Estimates for ideal, clean interfaces

film of Ru(101̄0) on W₅Si₃(110); ML-predicted r2SCAN+rVV10; interface separation energy: 5.26 J m-2
film of Ni₃Sn₄(001) on La₂O₂Se(0001); ML-predicted r2SCAN+rVV10 (remark: this method failed a lab check: work of separation); interface separation energy: 0.77 J m-2
film of Nb₃Se₄(101̄0) on Ag₄SiO₄(110); ML-predicted r2SCAN+rVV10 (remark: this method failed a lab check: work of separation); interface separation energy: 1.84 J m-2
film of VNi₃(101) on CdAs₂(100); ML-predicted r2SCAN+rVV10 (remark: this method failed a lab check: work of separation); interface separation energy: 3.36 J m-2
film of HfW₂(100) on Ti₃O(101̄1); ML-predicted r2SCAN+rVV10; interface separation energy: 5.3 J m-2
film of MgAg(110) on Cu(110); ML-predicted r2SCAN+rVV10; interface separation energy: 2.43 J m-2
film of Be(101̄0) on GaSb(111)A; ML-predicted r2SCAN+rVV10 (remark: this method failed a lab check: work of separation); interface separation energy: 1.6 J m-2
film of AlInAs₂(112) [zincblende (110)] on KMgH₃(110); ML-predicted r2SCAN+rVV10; interface separation energy: 1.07 J m-2
film of Al(111) on Ge(110); ML-predicted r2SCAN+rVV10 (remark: this method failed a lab check: work of separation); interface separation energy: 1.6 J m-2
film of Pb(100) on Cd₂GeAs₄(001); ML-predicted r2SCAN+rVV10 (remark: this method failed a lab check: work of separation); interface separation energy: 0.55 J m-2
film of Nb(110) on MgAl₂O₄(110); ML-predicted r2SCAN+rVV10 (remark: this method failed a lab check: work of separation); interface separation energy: 1.97 J m-2
film of Ni(110) on Cu₃Au(111); ML-predicted r2SCAN+rVV10; interface separation energy: 3.28 J m-2
I41/amd YSi2(001) on Fm-3m Co2MnAl(100); ML-predicted r2SCAN+rVV10; interface separation energy: 4.5 J m-2
film of TiRu(100) on ZrIr₃(111); ML-predicted r2SCAN+rVV10; interface separation energy: 5 J m-2
film of V(100) on NdS₂(100); ML-predicted r2SCAN+rVV10 (remark: this method failed a lab check: work of separation); interface separation energy: 2.5 J m-2
film of ZrW₂(110) on ScNiBi(110); ML-predicted r2SCAN+rVV10 (remark: this method failed a lab check: work of separation); interface separation energy: 3.24 J m-2
film of NbGe₂(101̄0) on FeP₂(010); ML-predicted r2SCAN+rVV10 (remark: this method failed a lab check: work of separation); interface separation energy: 2.67 J m-2
Pbam Ru5Si3(010) on Pm-3m LaCd(100); ML-predicted r2SCAN+rVV10; interface separation energy: 3.91 J m-2
HfC(110)/Cu(111) interface; ML-predicted r2SCAN+rVV10 (remark: this method has passed no lab check, and failed one on pairs that react); work of interfacial separation per unit area: 3.62 J m-2
film of Pd(111) on OsSi(110); ML-predicted r2SCAN+rVV10 (remark: this method failed a lab check: work of separation); interface separation energy: 4.23 J m-2
film of LaRh₂(110) on KPrO₂(101̄4); ML-predicted r2SCAN+rVV10 (remark: this method failed a lab check: work of separation); interface separation energy: 1.14 J m-2
P63/mmc Er(0001) on P63mc GaN(10-10); ML-predicted r2SCAN+rVV10 (remark: this method failed a lab check: work of separation); interface separation energy: 3.27 J m-2
P63/mcm Ta5N6(0001) on P-3m1 CaMg2N2(0001); ML-predicted r2SCAN+rVV10 (remark: this method failed a lab check: work of separation); interface separation energy: 2.13 J m-2
P63/mmc Lu(0001) on Pnma GaO2H(100); ML-predicted r2SCAN+rVV10 (remark: this method failed a lab check: work of separation); interface separation energy: 3.16 J m-2